Mo(110)/1L MoSSe (S side down) contact by ML-r²SCAN+rVV10 → rigid work of separation 1.95 J/m²
NaTl-type LiGa(110)/tetragonal BaSrTi₂O₆(110) [perovskite (100)] interface, lattice match 2 by ML-r²SCAN+rVV10 (remark: this method failed a lab check) → work of separation W_sep 1.37 J/m²